Ni2Sb2In5 (#164); ML-HSE06+D3; predicted bandgap energy 0.00 eV
RhCsF3 (#225); ML-hybrid DFT (HSE06); predicted bandgap energy 1.71 eV
SnCuP (#166); ML-hybrid DFT (HSE06); predicted bandgap energy 0.00 eV
Mn2SnLi3O6 (#5); ML-hybrid DFT (HSE06); predicted bandgap energy 2.40 eV
K5In3S7 (Aea2); ML-hybrid DFT (HSE06); predicted bandgap energy 3.26 eV
Ca8(OH)14Ti·H2O (#8); ML-hybrid DFT (HSE06); predicted bandgap energy 5.57 eV
Y2Te3 (#206); ML-hybrid DFT (HSE06); predicted bandgap energy 1.78 eV
(CH3F)2(Cl2) (#14); ML-hybrid DFT (HSE06); predicted bandgap energy 6.51 eV
Sr2Ge2P4Rh2O17 (#51); ML-DD-r2SCANH with spin-orbit coupling; predicted bandgap energy 4.37 eV
Na4Be3Se5 (Pnma); ML-hybrid DFT (HSE06); predicted bandgap energy 3.73 eV
C6H4Br4GaFSTe (#2); ML-hybrid DFT (HSE06); predicted bandgap energy 2.63 eV
ZnRb4O3 (#9); ML-DD-r2SCANH with spin-orbit coupling; predicted bandgap energy 4.33 eV
CuInZrTe2S (P-3m1); ML-hybrid DFT (HSE06); predicted bandgap energy 0.00 eV
Zr7GeTe16 (#10); ML-hybrid DFT (HSE06); predicted bandgap energy 0.00 eV
PbFrF3 (#148); ML-hybrid DFT (HSE06); predicted bandgap energy 5.04 eV
C16H11BrTa2O3 (#2); ML-hybrid DFT (HSE06); predicted bandgap energy 3.26 eV